Within ML-r²SCAN, crystalline Nb3AlN4 on amorphous HfO2 with 4.5 O/nm² between them (remark: a learned potential made the glass; this method failed a lab check) is found to have an eWF of 4.46 eV.
the Fe₃Ba/amorphous HfO₂ interface was studied in ML-r²SCAN (remark: a learned potential made the glass; this method failed a lab check), where its eWF equals 3.32 eV.
Within ML-r²SCAN, crystalline Y on amorphous HfSiO4 (remark: a learned potential made the glass; this method failed a lab check) is found to have an eWF of 3.65 eV.
the AlRu/amorphous Al₂O₃ interface was studied in ML-r²SCAN (remark: a learned potential made the glass; this method failed a lab check), where its eWF equals 3.94 eV.
Within ML-r²SCAN, Pt3Ni on amorphous Al2O3 (remark: a learned potential made the glass; this method failed a lab check) is found to have an eWF of 5.20 eV.
crystalline VAgN2 on amorphous HfO2 was studied in ML-r²SCAN (remark: a learned potential made the glass; this method failed a lab check), where its eWF equals 4.30 eV.
Within ML-r²SCAN, crystalline Ni3W on amorphous Al2O3 (remark: a learned potential made the glass; this method failed a lab check) is found to have an eWF of 4.55 eV.
Within ML-r²SCAN, SiV on amorphous HfO2 (remark: a learned potential made the glass; this method failed a lab check) is found to have an eWF of 3.98 eV.
crystalline Ta3Al on amorphous Al2O3 with 7 O/nm² between them was studied in ML-r²SCAN (remark: a learned potential made the glass; this method failed a lab check), where its eWF equals 3.91 eV.
the Pd₃Al/amorphous HfSiO₄ interface was studied in ML-r²SCAN (remark: a learned potential made the glass; this method failed a lab check), where its eWF equals 4.72 eV.
Within ML-r²SCAN, the largely disordered Tl₃Ru/amorphous Al₂O₃ interface (remark: a learned potential made the glass; this method failed a lab check) is found to have an eWF of 3.86 eV.
SbRu on amorphous Al2O3 with 4.5 O/nm² between them was studied in ML-r²SCAN (remark: a learned potential made the glass; this method failed a lab check), where its eWF equals 5.27 eV.
Within ML-r²SCAN, the Ni₃Ga/amorphous Al₂O₃ interface, with 2 O/nm² at the interface (remark: a learned potential made the glass; this method failed a lab check) is found to have an eWF of 4.79 eV.
Within ML-r²SCAN, the Ru₃Ni/amorphous HfO₂ interface, with 7 O/nm² at the interface (remark: a learned potential made the glass; this method failed a lab check) is found to have an eWF of 5.37 eV.
the Zr₃Be/amorphous SiO₂ interface was studied in ML-r²SCAN (remark: a learned potential made the glass; this method failed a lab check), where its eWF equals 3.64 eV.
the crystalline Hf₃Nb/amorphous HfSiO₄ interface was studied in ML-r²SCAN (remark: a learned potential made the glass; this method failed a lab check), where its eWF equals 3.92 eV.
Within ML-r²SCAN, TaZr on amorphous HfSiO4 with 2 O/nm² between them (remark: a learned potential made the glass; this method failed a lab check) is found to have an eWF of 4.00 eV.
the HfY/amorphous Al₂O₃ interface was studied in ML-r²SCAN (remark: a learned potential made the glass; this method failed a lab check), where its eWF equals 3.42 eV.
Within ML-r²SCAN, the crystalline ReTc/amorphous Al₂O₃ interface, with 4.5 O/nm² at the interface (remark: a learned potential made the glass; this method failed a lab check) is found to have an eWF of 4.91 eV.
the NiSr₃/amorphous Al₂O₃ interface was studied in ML-r²SCAN (remark: a learned potential made the glass; this method failed a lab check), where its eWF equals 3.23 eV.
Within ML-r²SCAN, the crystalline TaGaN₂/amorphous ZrO₂ interface (remark: a learned potential made the glass; this method failed a lab check) is found to have an eWF of 4.07 eV.
the NiSi₃/amorphous ZrO₂ interface was studied in ML-r²SCAN (remark: a learned potential made the glass; this method failed a lab check), where its eWF equals 3.88 eV.
Within ML-r²SCAN, Ti3Y on amorphous ZrO2 (remark: a learned potential made the glass; this method failed a lab check) is found to have an eWF of 3.60 eV.
Within ML-r²SCAN, the TlGa/amorphous ZrO₂ interface (remark: a learned potential made the glass; this method failed a lab check) is found to have an eWF of 3.93 eV.
crystalline MoTiC2 on amorphous SiO2 was studied in ML-r²SCAN (remark: a learned potential made the glass; this method failed a lab check), where its eWF equals 4.17 eV.
crystalline CdRh on amorphous HfO2 with 7 O/nm² between them was studied in ML-r²SCAN (remark: a learned potential made the glass; this method failed a lab check), where its eWF equals 5.65 eV.
Within ML-r²SCAN, the Hf₃Sn/amorphous Al₂O₃ interface (remark: a learned potential made the glass; this method failed a lab check) is found to have an eWF of 3.79 eV.
Within ML-r²SCAN, the crystalline W₃AlN₄/amorphous HfO₂ interface (remark: a learned potential made the glass; this method failed a lab check) is found to have an eWF of 4.20 eV.
Within ML-r²SCAN, the crystalline Ti₃YN₄/amorphous ZrO₂ interface, with 4.5 O/nm² at the interface (remark: a learned potential made the glass; this method failed a lab check) is found to have an eWF of 4.33 eV.
the largely disordered Sr₃Pb/amorphous HfO₂ interface was studied in ML-r²SCAN (remark: a learned potential made the glass; this method failed a lab check), where its eWF equals 3.24 eV.
the crystalline WC/amorphous HfSiO₄ interface, with 4.5 O/nm² at the interface was studied in ML-r²SCAN (remark: a learned potential made the glass; this method failed a lab check), where its eWF equals 5.59 eV.
the crystalline RhTa/amorphous HfO₂ interface, with 2 O/nm² at the interface was studied in ML-r²SCAN (remark: a learned potential made the glass; this method failed a lab check), where its eWF equals 4.19 eV.